Estimated by a model fitted to DFT

{"formula": "R-3c Ti2O3(0001) on Fm-3m LaH2(111)", "xc": "estimated r²SCAN+rVV10", "ideal work of separation (W_sep) [J/m^2]": 1.64}
{"formula": "Pnma NiSi(011) on P-3m1 La2O2S(01-11)", "xc": "estimated r²SCAN+rVV10", "remark": "this method failed a lab check: work of separation", "ideal work of separation (W_sep) [J/m^2]": 1.49}
{"formula": "WB(112)/ZrCoBi(100) interface", "xc": "estimated r²SCAN+rVV10", "remark": "this method failed a lab check: work of separation", "ideal work of separation (W_sep) [J/m^2]": 3.43}
{"formula": "P42/mnm RuO2(110) on Fm-3m YP(100)", "xc": "estimated r²SCAN+rVV10", "ideal work of separation (W_sep) [J/m^2]": 1.79}
{"formula": "Cu(111)/TaRuSb(110) interface", "xc": "estimated r²SCAN+rVV10", "remark": "this method failed a lab check: work of separation", "ideal work of separation (W_sep) [J/m^2]": 3.1}
{"formula": "LiYF₄(101)–Ce(111) interface", "xc": "estimated r²SCAN+rVV10", "remark": "this method failed a lab check: a work of adhesion's change between two substrates", "separation work [J/m^2]": 0.74}
{"formula": "Au(111)/β-W(110) interface", "xc": "estimated r²SCAN+rVV10", "ideal work of separation (W_sep) [J/m^2]": 4.04}
{"formula": "NiSb(0001)/Mo₃Si(111) interface", "xc": "estimated r²SCAN+rVV10", "ideal work of separation (W_sep) [J/m^2]": 4.77}
{"formula": "ScB₂(112̄0)/B₂O₃(011̄1) interface", "xc": "estimated r²SCAN+rVV10", "remark": "this method failed a lab check: work of separation", "ideal work of separation (W_sep) [J/m^2]": 1.58}
{"formula": "Y₂Si₂O₇(111)–Na(110) interface", "xc": "estimated r²SCAN+rVV10", "remark": "this method failed a lab check: a work of adhesion's change between two substrates", "separation work [J/m^2]": 0.68}
{"formula": "FeF₂(101)/BaSiO₃(001) interface", "xc": "estimated r²SCAN+rVV10", "ideal work of separation (W_sep) [J/m^2]": 1.01}
{"formula": "P-3m1 Ge2As2Te5(0001) on I4/mmm Ba2ZrO4(001)", "xc": "estimated r²SCAN+rVV10", "ideal work of separation (W_sep) [J/m^2]": 0.36}
{"formula": "Bi₂Te₂Se(0001)/InGaO₃(0001) interface", "xc": "estimated r²SCAN+rVV10", "ideal work of separation (W_sep) [J/m^2]": 0.25}
{"formula": "GaF₃(112̄0)/monoclinic ZrO₂(110) interface", "xc": "estimated r²SCAN+rVV10", "ideal work of separation (W_sep) [J/m^2]": 1.75}
{"formula": "Pm-3m ScAl3(100) on P4/mbm V3B2(110)", "xc": "estimated r²SCAN+rVV10", "ideal work of separation (W_sep) [J/m^2]": 4.02}
{"formula": "R-3 Pd20Te7(11-20) on P63/mmc Zr(10-10)", "xc": "estimated r²SCAN+rVV10", "ideal work of separation (W_sep) [J/m^2]": 3.86}
{"formula": "Si-ended Mo₃Si(110)–Zn(0001) interface", "xc": "estimated r²SCAN+rVV10", "remark": "this method has passed no lab check, and failed one on pairs that react", "separation work [J/m^2]": 1.88}
{"formula": "F-43m BN(110) on Pnma InSbS3(001)", "xc": "estimated r²SCAN+rVV10", "ideal work of separation (W_sep) [J/m^2]": 0.4}
{"formula": "Hf₃Ge(110)/NiSi₂(110) interface", "xc": "estimated r²SCAN+rVV10", "ideal work of separation (W_sep) [J/m^2]": 3.81}
{"formula": "Sc₂Se₃(001)/RbIO₃(112̄0) interface", "xc": "estimated r²SCAN+rVV10", "ideal work of separation (W_sep) [J/m^2]": 0.69}
{"formula": "Au(111)/CuAl₂(101) interface", "xc": "estimated r²SCAN+rVV10", "ideal work of separation (W_sep) [J/m^2]": 2.7}
{"formula": "Ir₂Si(001)/InTe(111) interface", "xc": "estimated r²SCAN+rVV10", "ideal work of separation (W_sep) [J/m^2]": 2.19}
{"formula": "I41/amd TiO2(112) on R-3m Bi2Te2S(0001)", "xc": "estimated r²SCAN+rVV10", "ideal work of separation (W_sep) [J/m^2]": 0.24}
{"formula": "Fdd2 Sr3P4(010) on Pnma GeSe(100)", "xc": "estimated r²SCAN+rVV10", "ideal work of separation (W_sep) [J/m^2]": 0.61}
{"formula": "P-3m1 Ta2C(0001) on R-3m SrCN2(11-20)", "xc": "estimated r²SCAN+rVV10", "remark": "this method failed a lab check: work of separation", "ideal work of separation (W_sep) [J/m^2]": 1.18}
{"formula": "In₂Ge₂O₇(111)/SrTe(100) interface", "xc": "estimated r²SCAN+rVV10", "ideal work of separation (W_sep) [J/m^2]": 0.79}
{"formula": "CuRhO₂(101̄4)/AlSb(110) interface", "xc": "estimated r²SCAN+rVV10", "ideal work of separation (W_sep) [J/m^2]": 2.08}
{"formula": "Pm-3m CoAl(100) on Fm-3m LiCl(100)", "xc": "estimated r²SCAN+rVV10", "remark": "this method failed a lab check: work of separation", "ideal work of separation (W_sep) [J/m^2]": 1.12}
{"formula": "NiSi(011)–Pd(001) interface", "xc": "estimated r²SCAN+rVV10", "remark": "this method has passed no lab check, and failed one on pairs that react", "separation work [J/m^2]": 4.28}
{"formula": "BeO(101̄0)–Pb(001) interface", "xc": "estimated r²SCAN+rVV10", "remark": "this method failed a lab check: a work of adhesion's change between two substrates", "separation work [J/m^2]": 0.37}
{"formula": "NbTe₂(201̄)/Ho(101̄1) interface", "xc": "estimated r²SCAN+rVV10", "ideal work of separation (W_sep) [J/m^2]": 1.87}
{"formula": "LaNi₂(110)/NdZn(110) interface", "xc": "estimated r²SCAN+rVV10", "ideal work of separation (W_sep) [J/m^2]": 2.54}